These calculated values have been blurred a little, so none is exact

Formula, Symmetry, Case, Method, Remark, Result
sapphire (Al2O3), -, Al-site C adjacent to O-site N (C_Al–N_O), approximate HSE06 hybrid DFT, C_Al–N_O(+4) has rearranged away from the named sites, Eb for C_Al (q = +1) + N_O (q = +3) → (C_Al–N_O) (q = +4) (isolated defects minus complex) 2.41 eV
wurtzite GaN, P63mc, B on Ga's site next to B on Ga's site, approximate HSE06 hybrid DFT, -, Eb for neutral defects (isolated defects minus complex) -0.2 eV
3C-SiC, "F-43m, no. 216", Si-site P adjacent to a vacancy on the Si sublattice (P_Si–V_Si), approximate HSE06 hybrid DFT, P_Si–v_Si can rearrange into a lower defect; v_Si can rearrange into a lower defect, Eb for P_Si (q = +1) + V_Si (q = -1) → (P_Si–V_Si) (q = 0) (isolated defects minus complex) 0.6 eV
monoclinic HfO2, P21/c, Ba on Hf's site next to F on O's site, approximate HSE06 hybrid DFT, -, Eb for Ba_Hf (q = -2) + F_O (q = -1) → (Ba_Hf–F_O) (q = -3) (isolated defects minus complex) 1.15 eV